Neural-network predictions for materials that may not exist (not calculations).

formula & symmetry & system & method & remark & result \\
\hline
Cr3Ca(PO4)2 & C2/m & - & ML-DFT-HSE06 & - & predicted band gap 3.28 eV \\
NiRh4Al5(112) slab & P4/mmm & - & ML-DFT-r2SCAN & - & work function 4.77 eV \\
LiF(100)/Ca2SnO4(010) junction, lattice match 2 & - & - & ML-r2SCAN+rVV10 with HSE06 band edges & - & valence offset (film less substrate) -2.91 eV \\
NaCuZrS3 & Cmcm & niobium dopant on a zirconium site & ML-r2SCAN with HSE06 band edges & further charges may be stable & transition level above valence band (0/-1) 1.21 eV \\
Na2ZnGeSe4 & I-4 & vanadium dopant on a sodium site & ML-DFT-HSE06 & further charges may be stable & transition level above valence band (+1/0) 1.91 eV \\
Al2CO5 & C2/c & - & ML-DFT-r2SCAN & - & shear modulus 134 GPa \\
Au(110) contact to arsenene monolayer & - & - & ML-r2SCAN+rVV10 & - & unrelaxed work of separation 1.00 J/m² \\
YAl3O6(10-10) slab & R-3 & from the bulk band edges & ML-DFT-HSE06 & - & ionization potential 7.14 eV \\
I41/amd Mo2N(001) on P21/m HfS3(001) & - & - & ML-r2SCAN+rVV10 with HSE06 band edges & this method failed a lab check & electron barrier 0.22 eV \\
MgSiN2(010) covered by Ti2AlN(0001), lattice match 2 & - & - & ML-r2SCAN+rVV10 with HSE06 band edges & this method failed a lab check & electron barrier 2.27 eV \\
amorphous SiO2/HfO2 gate stack with 75% Eu–25% Mg oxide dipole layer & - & - & ML-DFT-r2SCAN & a learned potential made the glass; this method failed a lab check; the HfO2 is largely crystalline & threshold shift -0.402 V \\
LuMo3N4 & Pm-3m & lutetium–molybdenum anti-site defect pair, charge: 0 & ML-DFT-r2SCAN & - & energy to exchange two nearby atoms 0.25 eV \\
YAlB2O6 & C2/c & oxygen vacancy & ML-DD-RSH-CAM & further charges may be stable & transition level above valence band (+1/0) 5.26 eV \\
InGa15Sb16(11-20) slab & P3m1 & - & ML-DFT-r2SCAN & - & surface energy 0.50 J/m² \\
TaNbI2O4 & C2/m & - & ML-DD-RSH-CAM with spin-orbit coupling & - & predicted band gap 1.62 eV \\
Mg0.25Zn0.75Se/GaP0.3125As0.6875 interface, strained to Ge (110) & - & - & ML-HSE06 + spin-orbit coupling & this method failed a lab check & hole barrier from the first layer into the second -1.05 eV \\
Sr3Sc2P4 & Pnma & strontium vacancy & ML-r2SCAN with HSE06 band edges & further charges may be stable & transition level above valence band (0/-1) 0.29 eV \\
BaLaAgO3 & P2_1/m & - & ML-DFT-HSE06 & - & electronic permittivity 3.81 \\
Li2MgPd & R3m & - & ML-DFT-r2SCAN & - & predicted band gap 0.00 eV \\
Al4In3Ge2P7 & P-4n2 & - & ML-HSE06 with spin-orbit coupling where it matters, averaged at 300 K, over all directions & - & mean hole mass in HSE06 0.43 mₑ \\
amorphous Sb36S35Se29 & - & - & ML-DFT-r2SCAN & a learned potential made the glass & static dielectric constant 23.3 \\
Cs2LaTa6O3Br15 & R32 & - & ML-r2SCAN+rVV10 & - & hole mass 4.9 m_e \\
Rb5UO6 & C2/m & - & ML-DFT-HSE06 & - & predicted band gap 3.39 eV \\
Ba2YLuO5 & Cmc2_1 & - & ML-DFT-HSE06 & - & predicted band gap 4.42 eV \\